Calculated results with some random noise added

Si-site Mg next to Si-site C (Mg(Si)–C(Si)) in beta-trisilicon tetranitride was studied in approximate HSE06 hybrid DFT, where its transition level above valence band (-1/-2) equals 1.72 eV.